Surrogate-model predictions

| Formula | Functional | Remark | Work of separation W_sep [J/m²] |
|---|---|---|---|
| Fm-3m Ag(110) on Fd-3m Ti2C(110) | estimated r2SCAN+rVV10 | - | 3.4 |
| film of NbB2(11-20) [P6/mmm] on AgGaTe2(103) [I-42d] | estimated r2SCAN+rVV10 | this method failed a lab check: work of separation | 1.5 |
| film of YGe3(010) [Cmcm] on TiRe(100) [Pm-3m] | estimated r2SCAN+rVV10 | - | 4.5 |
| film of Pd3B(001) [Pnma] on CoPt(100) [P4/mmm] | estimated r2SCAN+rVV10 | - | 3.4 |
| Pm-3m SrTl(100) on Pm-3m TmIn3(100) | estimated r2SCAN+rVV10 | - | 1.5 |
| film of BaMg2As2(0001) [P-3m1] on GaAs(111)B [F-43m] | estimated r2SCAN+rVV10 | - | 1.2 |
| W(110) on NbN(001) (rock salt structure) | estimated r2SCAN+rVV10 | this method has passed no lab check, and failed one on pairs that react | 3.5 |
| film of Ge(110) [Fd-3m] on Mg2Sn(110) [Fm-3m] | estimated r2SCAN+rVV10 | - | 1.4 |
| film of HfC(100) [Fm-3m] on ZrRu(111) [Pm-3m] | estimated r2SCAN+rVV10 | - | 3.2 |
| Im-3m V(110) on Fd-3m MgIn2S4(100) | estimated r2SCAN+rVV10 | this method failed a lab check: work of separation | 2.5 |
| film of PtSb(10-10) [P6_3/mmc] on PrHg(100) [Pm-3m] | estimated r2SCAN+rVV10 | - | 2.3 |
| film of YPt3(110) [Pm-3m] on MoP(10-10) [P-6m2] | estimated r2SCAN+rVV10 | - | 3.7 |
| film of TiC(100) [Fm-3m] on Ti2C(100) [Fd-3m] | estimated r2SCAN+rVV10 | - | 4.6 |
| film of Si3Ge(112) [P-4m2] [diamond structure (110)] on RbIO3(11-20) [R3m] | estimated r2SCAN+rVV10 | - | 1.3 |
| film of AlGaN2(010) [Pmc2_1] [wurtzite (10-10)] on SrF2(111) [Fm-3m] | estimated r2SCAN+rVV10 | - | 0.7 |
| P63/mmc Nd(0001) on Fd-3m LaRh2(100) | estimated r2SCAN+rVV10 | - | 2.9 |